Machine-learning estimates, not calculations

## tetragonal PbTiO3(100) on CaCd2P2(10-11)
ML-estimated r²SCAN+rVV10 results
interfacial work of separation: 1.2 J/m²

## CuAlS2(110) on CaCN2(01-12)
ML-estimated r²SCAN+rVV10 results
interfacial work of separation: 1.16 J/m²

## F-43m TiPtSn(100) on Fm-3m SrS(100)
ML-estimated r²SCAN+rVV10 results
interfacial work of separation: 1.1 J/m²

## fcc Co(100) on SiO2(100) [I-42d]
ML-estimated r²SCAN+rVV10 results
remark: this method failed a lab check: work of separation
interfacial work of separation: 1.95 J/m²

## Na(110) on SrMoO4(112) (scheelite structure)
ML-estimated r²SCAN+rVV10 results
remark: this method failed a lab check: a work of adhesion's change between two substrates
interfacial work of separation: 0.66 J/m²

## Pt(100) on BaGeO3(001)
ML-estimated r²SCAN+rVV10 results
remark: this method failed a lab check: work of separation
interfacial work of separation: 1.04 J/m²

## ScS(100) on Au(110)
ML-estimated r²SCAN+rVV10 results
interfacial work of separation: 1.8 J/m²

## Cu2ZnSnS4(100) on PrN(100)
ML-estimated r²SCAN+rVV10 results
interfacial work of separation: 0.93 J/m²

## P42/mnm IrO2(110) on Cmcm NbB(010)
ML-estimated r²SCAN+rVV10 results
interfacial work of separation: 5.16 J/m²

## LaCuO3(11-20) on BaB2Se6(001)
ML-estimated r²SCAN+rVV10 results
remark: this method failed a lab check: work of separation
interfacial work of separation: 0.67 J/m²

## Pm-3m RuAl(100) on I41/amd YSi2(001)
ML-estimated r²SCAN+rVV10 results
interfacial work of separation: 5.58 J/m²

## P63/mmc Ti(0001) on P63mc Ru7B3(0001)
ML-estimated r²SCAN+rVV10 results
interfacial work of separation: 6.4 J/m²